1. Nb₃Ta₈Fe in P3m1, No. 156: ML-r²SCAN plasma frequency 2.86 eV
2. PrFe₄Si₁₂ in Im3̄, No. 204: ML-r²SCAN plasma frequency 1.94 eV